Machine-learning estimates, not calculations

wurtzite BeO, Se on O moving with a neighbouring V_O, q = 0 by ML-predicted r2SCAN → migration barrier 5.34 eV
SiC, Hf_C with a neighbouring V_C with charge +4, 4H by surrogate HSE06 → migration barrier 5.24 eV
ZnSe, Hf_Zn + V_Zn complex, q = 0, zinc-blende by ML-HSE06 → energy barrier for diffusion (excluding formation) 1.68 eV
ZrSiO4 (space group I41/amd), S migration by the vacancy mechanism, zircon-type, on O's site, paired with a vacancy of O, charge 0 by surrogate HSE06 → migration barrier 4.12 eV
bixbyite Y2O3, interstitial vanadium diffusion, +1 charge state by ML-DFT-r2SCAN → migration barrier 1.58 eV